Estimated by a model fitted to DFT

At the ML-predicted HSE06 level, the F_i-Ni_i pair in bulk 2H-WS2 shows a fixed-charge binding energy (q = 0) of 0.55 eV. At the ML-predicted HSE06 level, the +2 state of Ge_int in AlN (wurtzite) shows an activation energy for migration of 1.17 eV. At the estimated HSE06 level, the +1 state of mobile interstitial Zr in zinc-blende AlAs shows a migration enthalpy of 2.13 eV. According to surrogate HSE06, a complex of iron at an aluminum site and a hydrogen atom at an interstitial site in rhombohedral LaAlO3 (remark: shallow levels aren't counted) has a +2/+1 ionization level above the VBM of 0.72 eV. At the surrogate HSE06 level, mobile interstitial La in charge state +3 in BN (hexagonal) shows a long-range migration barrier of 0.86 eV. According to ML-predicted r2SCAN, vanadium hopping between interstitial positions in zirconium(IV) silicate (ZrSiO₄) in I4₁/amd (zircon-type, 2+ charge state) has a migration barrier of 0.79 eV. At the ML-predicted HSE06 level, Ti on In's site next to Y on Ga's site in CuAu-I ordered InGaAs2 in P-4m2 (an ordered alloy) shows a binding energy (positive if they attract) (Fermi level at the valence band's top) of 0.11 eV. According to ML-HSE06, the V_O defect in the first coordination shell of the Ta-on-Y substitution in cubic Y2O3 in Ia-3 has a binding energy for Ta_Y(+2) + v_O(0) → Ta_Y–v_O(+2) of 0.44 eV. At the surrogate HSE06 level, P on C's site next to Se on C's site in diamond shows a binding energy (positive if they attract) (between neutral defects) of 0.8 eV. At the estimated HSE06 level, Re on the Ga site next to a Si atom occupying a Ga site in wurtzite GaN (remark: shallow levels aren't counted) shows a distance of the +4/+3 level below the conduction band of 3 eV. According to ML-predicted r2SCAN, Br in interstitial configuration in charge state -1 in GaP (zinc-blende) has an energy barrier for diffusion (excluding formation) of 0.91 eV. At the surrogate HSE06 level, the complex formed by a vanadium interstitial defect and a silicon dopant on a zinc site in sphalerite (ZnS) (remark: shallow levels aren't counted) shows a transition level below conduction band (+3/+1) of 1.81 eV.